Estimated by a model fitted to DFT

I-42m Zr3GeO8(001) on I4/mcm Ba3SiO5(112); ML-predicted r2SCAN+rVV10; ideal work of separation 0.6 J/m²